Estimated by a model fitted to DFT

estimated r²SCAN+rVV10 gives P4/mbm V3B2(100) on P63/mmc C(0001) a work of separation of 1.3 J/m².
estimated r²SCAN+rVV10 gives a tetragonal W2B(001)/hexagonal AuSn(10-10) junction a work of separation of 3.1 J/m².
estimated r²SCAN+rVV10 gives Fm-3m Rb2PtCl6(111) on P4/n SrBr2(100) a work of separation of 0.4 J/m².
estimated r²SCAN+rVV10 gives R32 Ni3Se2(11-20) on Im-3m Nb(110) a work of separation of 4.2 J/m².
estimated r²SCAN+rVV10 gives a tetragonal TiAl(101)/orthorhombic YCuS2(100) junction (remark: this method failed a lab check: work of separation) a work of separation of 1.3 J/m².
estimated r²SCAN+rVV10 predicts that a cubic GaAs(100)/tetragonal Pb2ZrTiO6(110) [perovskite (100)] junction has a work of separation of 1.3 J/m².
estimated r²SCAN+rVV10 gives a MAX-phase Ti2GaN(0001)/orthorhombic InS(010) junction (remark: this method failed a lab check: work of separation) a work of separation of 3.7 J/m².
estimated r²SCAN+rVV10 predicts that a tetragonal Ta5Ge3(110)/hexagonal Pd2Ge(11-21) junction has a work of separation of 3.7 J/m².
estimated r²SCAN+rVV10 gives a D03-ordered Fe3Al(100)/hexagonal Sr(10-11) junction a work of separation of 1.8 J/m².
estimated r²SCAN+rVV10 gives an orthorhombic CuTe(001)/tetragonal MgH2(110) junction (remark: this method failed a lab check: work of separation) a work of separation of 0.2 J/m².
estimated r²SCAN+rVV10 gives a hexagonal Cd(10-11)/orthorhombic ZnSb(001) junction (remark: this method failed a lab check: work of separation) a work of separation of 0.9 J/m².
estimated r²SCAN+rVV10 predicts that a tetragonal TaO2(101)/hexagonal Cr2AlC(0001) junction has a work of separation of 4 J/m².
estimated r²SCAN+rVV10 gives a Cu3Au-type HfIr3(111)/tetragonal CuAl2(110) junction a work of separation of 4.8 J/m².
estimated r²SCAN+rVV10 gives a cubic PtSn2(110)/rhombohedral NiS(11-20) junction a work of separation of 1.1 J/m².
estimated r²SCAN+rVV10 predicts that a Pu2C3-type Y2C3(100)/cubic perovskite KMgH3(100) junction (remark: this method failed a lab check: work of separation) has a work of separation of 0.8 J/m².
estimated r²SCAN+rVV10 predicts that a hexagonal Tm(0001)/orthorhombic CaTi2O4(001) junction has a work of separation of 2.6 J/m².